Surrogate-model predictions

Task: estimate the ML-HSE result for the (V_O + Fe_i) complex in ordered Hf0.5Zr0.5O2 (Pc) (modeled as an ordered alloy).
Answer: binding energy (positive if they attract) (v_O(-1) + Fe_i(0) → v_O–Fe_i(-1)) 1.05 eV

Task: estimate the ML-HSE result for the (P_Ge + C_i) complex in Ge.
Answer: binding energy (positive if they attract) (Fermi level at the valence band's top) 0.4 eV

Task: estimate the ML-predicted HSE result for the (C_O + Cl_O) complex in anatase TiO2 (I41/amd).
Answer: binding energy (positive if they attract) (C_O(+2) + Cl_O(+1) → C_O–Cl_O(+3)) 0.32 eV

Q: What does estimated HSE give for Ni on Zn's site next to a vacancy of Zn in ZnTe (F-43m)?
A: The binding energy (positive if they attract) (Ni_Zn(0) + v_Zn(-1) → Ni_Zn–v_Zn(-1)) is 0.22 eV.

Q: What does ML-estimated HSE give for interstitial F next to interstitial Mn in diamond cubic Si (Fd-3m)?
A: The binding energy (positive if they attract) (F_i(-1) + Mn_i(+1) → F_i–Mn_i(0)) is 1.3 eV.

Q: What does surrogate HSE give for a defect pair of a boron dopant on a gallium site and a vanadium interstitial defect in GaN?
A: The binding energy (positive if they attract) (B_Ga(0) + vanadium_i(0) → B_Ga–vanadium_i(0)) is 1.29 eV.

Task: estimate the ML-estimated HSE result for F on C's site next to F on C's site in 4H-SiC (P63mc).
Answer: binding energy (positive if they attract) (Fermi level at the conduction band's bottom) 2.15 eV

Task: estimate the surrogate HSE result for the (As_Si + B_Si) complex in quartz (SiO2) (P3221).
Answer: binding energy (positive if they attract) (As_Si(+1) + B_Si(0) → As_Si–B_Si(+1)) 0.28 eV

Task: estimate the ML-predicted HSE result for a defect pair of a hafnium dopant on an indium site and a vanadium interstitial defect in bixbyite In2O3 (Ia-3).
Answer: binding energy (positive if they attract) (Hf_In(+1) + vanadium_i(+1) → Hf_In–vanadium_i(+2)) -0.36 eV

Task: estimate the estimated HSE result for the (Fe_Hf + Fe_Hf) complex in HfO2 (Pca21).
Answer: binding energy (positive if they attract) (Fe_Hf(0) + Fe_Hf(0) → Fe_Hf–Fe_Hf(0)) 0.28 eV

Task: estimate the ML-estimated HSE result for the (Cl_O + Sr_Cu) complex in cuprite (Cu2O).
Answer: binding energy (positive if they attract) (Fermi level at the valence band's top) -0.26 eV